Compound, Space group, Case, Theory, Ionization energy [eV]
calcium magnesium molybdenum oxide Ca2MgMoO6, "C2, no. 5", (11-2) surface, ML-r2SCAN, 6.09